Estimated by a model fitted to DFT

ML-HSE06 run on InGaZnO4 in P2/m, Al on In's site next to As on O's site, an ordered alloy finished: binding energy Eb for Al_In⁰ + As_O⁰ ⇌ (Al_In-As_O)⁰ (positive means attraction) = 0.43 eV
ML-estimated HSE06 run on cubic Y2O3 in Ia-3, Zn on Y's site next to a vacancy of O (remark: shallow levels aren't counted) finished: transition level ε(0/+) measured from the VBM = 3.68 eV
ML-HSE06 run on wurtzite AlN in P63mc, Mn on Al's site next to Zn on Al's site finished: binding energy Eb for EF at the CBM (positive means attraction) = -0.53 eV
estimated HSE06 run on Al₂O₃ in R3̄c, no. 167, interstitial manganese diffusion, corundum, q=0 finished: migration barrier = 2.22 eV
estimated HSE06 run on diamond cubic Si in Fd3̄m, no. 227, (Coᵢ–Pd_Si) defect complex (remark: shallow levels aren't counted) finished: transition level ε(0/+) measured from the VBM = 0.48 eV
ML-estimated HSE06 run on YF₃ in Pnma, no. 62, interstitial gallium diffusion, orthorhombic, q=-1 finished: migration barrier = 0.68 eV
ML-HSE06 run on zinc-blende ZnS in F4̄3m, no. 216, (Cᵢ–Ca_Zn) defect complex finished: binding energy Eb for Ca_Zn⁰ + Cᵢ²⁻ ⇌ (Ca_Zn-Cᵢ)²⁻ (positive means attraction) = 0.48 eV
ML-estimated r2SCAN run on GaP in F4̄3m, no. 216, interstitial sulfur diffusion, zinc-blende, q=+2 finished: migration barrier = 1.41 eV
ML-HSE06 run on wurtzite ZnO in P63mc, In on Zn's site next to interstitial Li finished: binding energy Eb for In_Zn⁺ + Liᵢ⁺ ⇌ (In_Zn-Liᵢ)²⁺ (positive means attraction) = -0.49 eV
ML-r2SCAN run on ZnSe in F4̄3m, no. 216, v_Zn-mediated Fe_Zn diffusion, zinc-blende, q=0 finished: migration barrier = 1.51 eV
ML-estimated HSE06 run on alpha-quartz SiO₂, (Liᵢ–Crᵢ) defect complex (remark: shallow levels aren't counted) finished: transition level ε(2+/3+) measured from the VBM = 1.68 eV
ML-predicted HSE06 run on c-In₂O₃, (Hf_In–Ca_In) defect complex finished: binding energy Eb for EF at the CBM (positive means attraction) = 0.54 eV
estimated HSE06 run on CaF₂ in Fm3̄m, no. 225, (Hᵢ–Mn_Ca) defect complex (remark: shallow levels aren't counted) finished: transition level ε(+/2+) measured from the VBM = 2.82 eV
estimated r2SCAN run on MgO in Fm-3m, Fe migration by the vacancy mechanism, rock-salt, on Mg's site, paired with a vacancy of Mg, charge 0 finished: migration barrier = 2.62 eV
ML-estimated HSE06 run on CuAu-I ordered InGaAs₂ in P4̄m2, no. 115, (Sn_In–Na_Ga) defect complex, modeled as an ordered alloy finished: binding energy Eb for Na_Ga⁻ + Sn_In⁺ ⇌ (Na_Ga-Sn_In)⁰ (positive means attraction) = 0.43 eV
ML-HSE06 run on rutile TiO₂, (Hᵢ–B_Ti) defect complex (remark: shallow levels aren't counted) finished: transition level ε(0/+) measured from the VBM = 0.45 eV
estimated HSE06 run on monoclinic HfO2 in P21/c, Si on O's site next to W on Hf's site finished: binding energy Eb for Si_O⁻ + W_Hf⁺ ⇌ (Si_O-W_Hf)⁰ (positive means attraction) = 2.4 eV
ML-estimated HSE06 run on monoclinic ZrO2 in P21/c, Ba on Zr's site next to Ca on Zr's site finished: binding energy Eb for Ba_Zr⁰ + Ca_Zr⁰ ⇌ (Ba_Zr-Ca_Zr)⁰ (positive means attraction) = 1.46 eV
ML-HSE06 run on wurtzite BeO in P63mc, C on Be's site next to Li on Be's site finished: binding energy Eb for C_Be²⁺ + Li_Be⁻ ⇌ (C_Be-Li_Be)⁺ (positive means attraction) = 1.66 eV
estimated HSE06 run on 4H-SiC, (Ta_C–P_Si) defect complex finished: binding energy Eb for EF at midgap (positive means attraction) = 0.1 eV
surrogate HSE06 run on zinc-blende SiGe in F-43m, Al on Ge's site next to Sn on Ge's site, an ordered alloy finished: binding energy Eb for Al_Ge⁻ + Sn_Ge⁰ ⇌ (Al_Ge-Sn_Ge)⁻ (positive means attraction) = 0 eV
ML-estimated HSE06 run on Si₃N₄ in P6₃/m, no. 176, interstitial indium diffusion, β-phase, q=+3 finished: migration barrier = 0.17 eV
ML-estimated HSE06 run on zinc-blende InP in F4̄3m, no. 216, (O_P–As_In) defect complex finished: binding energy Eb for As_In⁰ + O_P⁰ + e⁻ ⇌ (As_In-O_P)⁻ (positive means attraction) = 1.22 eV
surrogate r2SCAN run on TiSi₂ in Fddd, no. 70, v_Si-mediated Fe_Si diffusion, C54 finished: migration barrier = 1.13 eV
estimated HSE06 run on HfZrO₄ in Pc, no. 7, (W_Hf–Sr_Zr) defect complex, modeled as an ordered alloy (remark: shallow levels aren't counted) finished: transition level ε(0/2+) measured down from the CBM = 4.67 eV
ML-HSE06 run on rutile SnO2 in P42/mnm, Nb on Sn's site next to Nb on Sn's site finished: binding energy Eb for Nb_Sn⁺ + Nb_Sn⁺ ⇌ (Nb_Sn-Nb_Sn)²⁺ (positive means attraction) = -0.18 eV
surrogate HSE06 run on zinc-blende GaAs, (Beᵢ–Sn_Ga) defect complex finished: binding energy Eb for neutral pair from neutral constituents (positive means attraction) = 0.22 eV
ML-predicted HSE06 run on diamond-cubic Ge in Fd-3m, Te on Ge's site next to a vacancy of Ge (remark: shallow levels aren't counted) finished: transition level ε(-/0) measured down from the CBM = 0.52 eV
estimated HSE06 run on HfSiO₄ in I4₁/amd, no. 141, (Nb_Hf–F_O) defect complex finished: binding energy Eb for F_O⁺ + Nb_Hf⁺ ⇌ (F_O-Nb_Hf)²⁺ (positive means attraction) = -0.36 eV
ML-predicted HSE06 run on 2H-WS2 in P63/mmc, interstitial Cu next to interstitial K (remark: shallow levels aren't counted) finished: transition level ε(+/2+) measured from the VBM = 0.88 eV
estimated HSE06 run on hexagonal La₂O₃ in P3̄m1, no. 164, (Ca_La–B_La) defect complex finished: binding energy Eb for B_La²⁻ + Ca_La⁻ ⇌ (B_La-Ca_La)³⁻ (positive means attraction) = 0.01 eV
estimated HSE06 run on wurtzite GaN, (Feᵢ–Be_Ga) defect complex (remark: shallow levels aren't counted) finished: donor ionization energy (0/+) = 1.47 eV